Machine-learning estimates, not calculations

{"compound": "monoclinic ZrO2", "space_group": "P21/c", "system": "1NN complex of P substituting for Zr with one Ta atom in place of a host Zr atom", "method": "estimated HSE06", "remark": "shallow levels aren't counted", "E(-2/-3) − E_VBM [eV]": 4.95}
{"compound": "B4 ZnO", "system": "Mg on Zn's site next to interstitial N", "method": "estimated HSE06", "remark": "shallow levels aren't counted", "ε(0/-1) − E_V [eV]": 1.77}
{"compound": "α-quartz SiO2", "system": "substitutional P on the O sublattice beside Ge replacing a Si atom", "method": "surrogate HSE06", "remark": "shallow levels aren't counted", "thermodynamic +4/+3 level above the valence band [eV]": 0.08}
{"compound": "HfZrO4", "space_group": "Pc", "system": "first-neighbour pair formed by Ca substituting for Hf and a single Cr interstitial, an ordered alloy", "method": "estimated HSE06", "remark": "shallow levels aren't counted", "ε(+2/+1) referenced to the valence band edge [eV]": 1.67}
{"compound": "alpha-Al2O3", "space_group": "R-3c", "system": "nearest-neighbor pair of an extra, interstitial Mn atom and a Zn_Al substitution", "method": "ML-HSE06", "remark": "shallow levels aren't counted", "transition level for -1/-2 relative to the VBM [eV]": 7.6}
{"compound": "zinc-blende InP", "system": "Al_In-Ba_In pair", "method": "ML-predicted HSE06", "remark": "shallow levels aren't counted", "ε(+1/0) referenced to the valence band edge [eV]": 0.21}
{"compound": "zinc-blende SiGe", "system": "nearest-neighbour configuration of a single Pt atom replacing Si and a single Be atom replacing Ge, an ordered alloy", "method": "surrogate HSE06", "remark": "shallow levels aren't counted", "0/-1 thermodynamic level (from VBM) [eV]": 0.63}
{"compound": "4H-SiC", "system": "O on C's site next to interstitial K", "method": "ML-HSE06", "remark": "shallow levels aren't counted", "energy of the +3/+2 transition above the valence band top [eV]": 1.15}
{"compound": "antiferrodistortive SrTiO3", "system": "Be on Ti's site next to a vacancy of Sr", "method": "surrogate HSE06", "remark": "shallow levels aren't counted", "transition level above valence band (0/-2) [eV]": 0.84}
{"compound": "monoclinic HfO2", "space_group": "P21/c", "system": "extra, interstitial Cu atom beside W substituting for Hf", "method": "estimated HSE06", "remark": "shallow levels aren't counted", "-1/-2 charge-state transition energy above the VBM [eV]": 5.02}
{"compound": "sinoite (Si2N2O)", "system": "Ti_Si-V_Si complex", "method": "ML-HSE06", "remark": "shallow levels aren't counted", "transition level above valence band (-3/-4) [eV]": 4.65}
{"compound": "cubic ZnSe", "system": "nearest-neighbor pair of an extra, interstitial hydrogen atom and rhenium replacing a zinc atom", "method": "ML-estimated HSE06", "remark": "shallow levels aren't counted", "+1/0 level relative to the VBM [eV]": 1.13}
{"compound": "wurtzite AlN", "system": "substitutional manganese on the aluminum sublattice beside germanium at an aluminum site", "method": "ML-HSE06", "remark": "shallow levels aren't counted", "E(+3/+2) − E_VBM [eV]": 0.08}
{"compound": "cuprite Cu2O", "system": "Be on the Cu sublattice and the Ni_i defect on neighbouring sites", "method": "ML-HSE06", "remark": "shallow levels aren't counted", "ε(0/-1) − E_V [eV]": 1.9}
{"compound": "zinc-blende GaP", "space_group": "F-43m", "system": "vacancy of Ga next to interstitial vanadium (V, which isn't a vacancy)", "method": "ML-estimated HSE06", "remark": "shallow levels aren't counted", "(-1/0) charge transition level above the VBM [eV]": 0.71}
{"compound": "litharge-type SnO", "system": "nearest-neighbour configuration of a vacant Sn site and Ge at a site normally held by Sn", "method": "estimated HSE06", "remark": "shallow levels aren't counted", "position of the -1/-2 level above the VBM [eV]": 0.17}